# Surrogate-model predictions for known or invented materials (not first-principles results)

ML-r2SCAN+U predicts that BaPbCr2O5 in P2 has an elastic shear modulus of 41.0 GPa.